Calculated results with some random noise added

Calculations on vacancy-mediated sulfur diffusion on the nitrogen sublattice in gallium(III) nitride (GaN) (+2 charge state) with approximate DFT-r2SCAN (remark: The guest and the vacancy have formal charges of one sign, so they may repel, and be kept together only by the definition) yield a migration energy for two-dimensional diffusion in the (0 0 1) plane of 4.65 eV.
Calculations on the vacancy-aluminum pair (v_Si–Al_Si) in silicon (Si) with approximate DFT-HSE06 yield a pairing energy for Al_Si^{-} + v_Si^{0} → (Al_Si–v_Si)^{-} (energy released on pairing) of 1.13 eV.
Calculations on Be on Ga's site next to Ga on As's site in zinc-blende GaAs (F-43m) with approximate DFT-HSE06 yield a (0/+) charge transition level above the VBM of 0.11 eV.
With approximate DFT-HSE06, we obtain for the carbon-aluminum pair (C_Si–Al_Si) in β-silicon nitride (No. 176) (remark: C_Si(-4) can rearrange into a lower defect; some electrons of C_Si(-4) may be the host's own; C_Si(-4) may not be converged) a pairing energy for n-type limit, E_F = E_c (energy released on pairing) of -1.43 eV.
With approximate DFT-r2SCAN, we obtain for H migration by the interstitial mechanism in ZrO2 (P42/nmc) (tetragonal, charge -1) an E_m (3D) of 1.2 eV.
With approximate DFT-HSE06, we obtain for the nitrogen-nitrogen pair (N_O–N_O) in rutile stannic oxide (No. 136) a (0/2+) charge transition level above the VBM of 2.1 eV.
With approximate DFT-HSE06, we obtain for the hydrogen-tin pair (H_i–Sn_Ge) in germanium (Ge) a (-/+) charge transition level above the VBM of -0.04 eV.
With approximate DFT-HSE06, we obtain for the vacancy-lanthanum pair (v_O–La_Hf) in hafnium orthosilicate (HfSiO4) (No. 141) a pairing energy for E_F = E_v + E_g/2 (energy released on pairing) of 1.05 eV.
With approximate DFT-r2SCAN, we obtain for Ta_i diffusion in α-quartz germania (No. 152) (+2 charge state, unpaired electrons: 1) (remark: In r2SCAN a form with the displaced host atom further from the guest, or the host further rearranged, lies up to 0.3 eV below the lowest compact form) a migration energy barrier along the [0 0 1] direction of 0.74 eV.
Calculations on the titanium-calcium pair (Ti_Al–Ca_Al) in alpha-aluminum oxide (No. 167) with approximate DFT-HSE06 yield a pairing energy for neutral pair from neutral constituents (energy released on pairing) of 3.94 eV.
Calculations on the titanium-scandium pair (Ti_Al–Sc_Al) in aluminum nitride (AlN) with approximate DFT-HSE06 yield a pairing energy for Sc_Al^{0} + Ti_Al^{-} → (Sc_Al–Ti_Al)^{-} (energy released on pairing) of 0.34 eV.
Calculations on Al on Hf's site next to La on Zr's site in HfZrO4 (Pc) (an ordered alloy) with approximate DFT-HSE06 (remark: the host may rearrange around Al_Hf–La_Zr(+1); a lower state of Al_Hf–La_Zr(+1) may be missing; Al_Hf–La_Zr can rearrange into a lower defect; the host may rearrange around La_Zr(+1)) yield a pairing energy for Al_Hf^{0} + La_Zr^{+} → (Al_Hf–La_Zr)^{+} (energy released on pairing) of 1.58 eV.
With approximate DFT-HSE06, we obtain for the oxygen-hafnium pair (O_i–Hf_In) in bixbyite indium(III) oxide (No. 206) a pairing energy for Fermi level at the host's own trapped hole's level (energy released on pairing) of -0.48 eV.
With approximate DFT-r2SCAN, we obtain for As migration by the interstitial mechanism in ZnSe (F-43m) (zinc-blende, charge -1) (remark: In r2SCAN, at the highest saddle, a mostly filled level lies 0.18 eV above the host's conduction edge, so with that method's gap the defect may not hold this charge there) an E_m (3D) of 0.64 eV.
With approximate DFT-HSE06, we obtain for the boron-boron pair (B_C–B_C) in 3C-silicon carbide (No. 216) a pairing energy for B_C^{0} + B_C^{+} → (B_C–B_C)^{+} (energy released on pairing) of 1.25 eV.
With approximate DFT-HSE06, we obtain for the hydrogen-magnesium pair (H_i–Mg_Ti) in tetragonal STO (remark: sensitive to the host's soft mode; the perfect host can distort, which the reference lacks; the host may rearrange around Mg_Ti(0)) a pairing energy for neutral pair from neutral constituents (energy released on pairing) of 2.45 eV.
With approximate DFT-HSE06, we obtain for the yttrium-yttrium pair (Y_Zr–Y_Zr) in zirconium orthosilicate (ZrSiO4) (No. 141) a pairing energy for Fermi level at the host's own trapped electron's level (energy released on pairing) of -0.03 eV.
Calculations on Ge_i diffusion in zinc-blende boron nitride (No. 216) (neutral) with approximate DFT-r2SCAN yield an E_m (3D) of 6.1 eV.
Calculations on the nitrogen-magnesium pair (N_O–Mg_Hf) in monoclinic hafnia (No. 14) with approximate DFT-HSE06 yield a pairing energy for n-type limit, E_F = E_c (energy released on pairing) of -0.78 eV.
With approximate DFT-HSE06, we obtain for the vacancy-magnesium pair (v_C–Mg_C) in cubic diamond (carbon) a (0/+) charge transition level above the VBM of 0.37 eV.
Calculations on vacancy-mediated beryllium diffusion on the gallium sublattice in gallium(III) phosphide (GaP) (-4 charge state) with approximate DFT-r2SCAN (remark: The guest and the vacancy have formal charges of one sign, so they may repel, and be kept together only by the definition) yield an E_m (3D) of 2.17 eV.
With approximate DFT-HSE06, we obtain for the hydrogen-magnesium pair (H_i–Mg_Si) in α-quartz silicon dioxide (remark: the host may rearrange around Mg_Si–H_i(+2); the host may rearrange around Mg_Si–H_i(+1)) a (+/2+) charge transition level above the VBM of 0.21 eV.
Calculations on C on O's site next to Fe on Ga's site in beta-Ga2O3 (C2/m) with approximate DFT-HSE06 (remark: the host may rearrange around C_O–Fe_Ga(+5); C_O–Fe_Ga(+5) may not be converged) yield a pairing energy for C_O^{4+} + Fe_Ga^{+} → (C_O–Fe_Ga)^{5+} (energy released on pairing) of 1.39 eV.
With approximate DFT-r2SCAN, we obtain for B_i diffusion in ordered zinc-blende In0.5Ga0.5As (No. 115) (+1 charge state) a migration energy for two-dimensional diffusion in the (0 0 1) plane of 1.07 eV.